* ZnTe₀.₁₂₅Se₀.₈₇₅/Al₀.₅In₀.₅As heterojunction, pseudomorphic on In₀.₁₂₅Ga₀.₈₇₅P(110): ML-HSE06 + SOC (remark: this method failed a lab check) Ev(ZnSe₀.₈₇₅Te₀.₁₂₅) - Ev(In₀.₅Al₀.₅As) -0.65 eV
* ZnTe₀.₃₁₂₅S₀.₆₈₇₅/ZnS heterojunction, pseudomorphic on GaAs(001): ML-HSE06 + SOC (remark: this method failed a lab check) Ev(ZnS₀.₆₈₇₅Te₀.₃₁₂₅) - Ev(ZnS) 0.82 eV
* In0.25Al0.6875Ga0.0625P/In0.25Al0.75P on Al0.3125Ga0.6875P(001): ML-HSE06 + SOC (remark: this method failed a lab check) Ev(In₀.₂₅Al₀.₆₈₇₅Ga₀.₀₆₂₅P) - Ev(In₀.₂₅Al₀.₇₅P) 0.03 eV
* InP/MgSe0.75Te0.25 on InP(001): ML-HSE06 + SOC (remark: this method failed a lab check) Ev(InP) - Ev(MgSe₀.₇₅Te₀.₂₅) 0.61 eV
* AlAs0.1875Sb0.8125/AlSb on AlP0.0625Sb0.9375(001): ML-HSE06 + SOC (remark: this method failed a lab check) Ev(AlAs₀.₁₈₇₅Sb₀.₈₁₂₅) - Ev(AlSb) -0.07 eV
* GaSb/MgS0.25Te0.75 on ZnTe(110): ML-HSE06 + SOC (remark: this method failed a lab check) Ev(GaSb) - Ev(MgS₀.₂₅Te₀.₇₅) 1.57 eV
* Ga₀.₃₁₂₅In₀.₆₈₇₅As/In₀.₈₁₂₅Ga₀.₁₈₇₅As₀.₃₇₅P₀.₆₂₅ heterojunction, pseudomorphic on In₀.₈₁₂₅Ga₀.₁₈₇₅As(001): ML-HSE06 + SOC (remark: this method failed a lab check) Ev(In₀.₆₈₇₅Ga₀.₃₁₂₅As) - Ev(In₀.₈₁₂₅Ga₀.₁₈₇₅As₀.₃₇₅P₀.₆₂₅) 0.17 eV
* Zn₀.₁₂₅Cd₀.₈₁₂₅Mg₀.₀₆₂₅Te/Mg₀.₃₁₂₅Hg₀.₆₈₇₅Te heterojunction, pseudomorphic on CdTe(110): ML-HSE06 + SOC (remark: this method failed a lab check) Ev(Zn₀.₁₂₅Cd₀.₈₁₂₅Mg₀.₀₆₂₅Te) - Ev(Hg₀.₆₈₇₅Mg₀.₃₁₂₅Te) -0.19 eV
* InSb/Al₀.₁₈₇₅In₀.₈₁₂₅Sb heterojunction, pseudomorphic on InAs₀.₅Sb₀.₅(001): ML-HSE06 + SOC (remark: this method failed a lab check) Ev(InSb) - Ev(In₀.₈₁₂₅Al₀.₁₈₇₅Sb) 0.13 eV
* Al0.25Ga0.75N/In0.1875Al0.4375Ga0.375N on GaN(0001): ML-HSE06 + SOC (remark: this method failed a lab check) Ev(Al₀.₂₅Ga₀.₇₅N) - Ev(In₀.₁₈₇₅Al₀.₄₃₇₅Ga₀.₃₇₅N) -0.10 eV
* Al0.3125Ga0.6875As0.75P0.25/Cd0.125Mg0.875S0.9375Se0.0625 on GaAs(110): ML-HSE06 + SOC (remark: this method failed a lab check) Ev(Al₀.₃₁₂₅Ga₀.₆₈₇₅As₀.₇₅P₀.₂₅) - Ev(Cd₀.₁₂₅Mg₀.₈₇₅S₀.₉₃₇₅Se₀.₀₆₂₅) 2.18 eV
* GaSb₀.₈₁₂₅P₀.₁₈₇₅/AlAs₀.₁₂₅P₀.₃₇₅Sb₀.₅ heterojunction, pseudomorphic on GaSb(001): ML-HSE06 + SOC (remark: this method failed a lab check) Ev(GaP₀.₁₈₇₅Sb₀.₈₁₂₅) - Ev(AlAs₀.₁₂₅P₀.₃₇₅Sb₀.₅) 0.56 eV